Ir(100)/BaSnO$_3$(110), coincidence cell 4 | ML-r²SCAN+rVV10 (remark: this method failed a lab check) | separation work: 2.07 J m-2